Surrogate-model predictions

Compound & Functional & Interfacial work of separation [J m-2] \\
\hline
tungsten disilicide (001)/LaMg(100) junction & ML-r2SCAN+rVV10 & 3.12 \\
tungsten disilicide (101)/tungsten carbide (10-10) junction & ML-r2SCAN+rVV10 & 3.77 \\